ML-r2SCAN+U shifted to the HSE06 gap predicts that RbNaGa2O4 (space group P4122, no. 91) has a photovoltaic efficiency limit of a 0.5 μm film from direct optical transitions of 0.0 %.
ML-r2SCAN shifted to the HSE06 gap+SOC gives Se3SbAs (space group P21/c, no. 14) a photovoltaic efficiency limit of a 0.5 μm film from direct optical transitions of 24.6 %.
ML-r2SCAN+U shifted to the HSE06 gap gives ZnMn3(P2O7)2 (space group P21/c, no. 14) a photovoltaic efficiency limit of a 0.5 μm film from direct optical transitions of 0.0 %.
ML-r2SCAN+rVV10 shifted to the HSE06 gap gives NaNpCl6 (space group C2/m, no. 12) a photovoltaic efficiency limit of a 0.5 μm film from direct optical transitions of 6.3 %.
ML-r2SCAN+rVV10 shifted to the HSE06 gap predicts that RbK2Mg2Cl7 (space group I4/mmm) has a photovoltaic efficiency limit of a 0.5 μm film from direct optical transitions of 0.1 %.
ML-r2SCAN shifted to the HSE06 gap predicts that Ti6Al2InSb3Pd6 (space group I-42d, no. 122) has a photovoltaic efficiency limit of a 0.5 μm film from direct optical transitions of 21.7 %.
ML-r2SCAN shifted to the HSE06 gap predicts that K2CuF4 (space group C2/m, no. 12) has a photovoltaic efficiency limit of a 0.5 μm film from direct optical transitions of 0.0 %.
ML-r2SCAN+rVV10 shifted to the HSE06 gap predicts that KNpCl6 (space group P-1, no. 2) has a photovoltaic efficiency limit of a 0.5 μm film from direct optical transitions of 5.5 %.